# Values estimated by a neural network for real and hypothetical materials (not first-principles results)

* ScZr4N4 in I4/m: ML-r²SCAN modulus of hydrostatic compression 209 GPa
* Ca2Pd6As3 in P-62m: ML-r²SCAN modulus of hydrostatic compression 106 GPa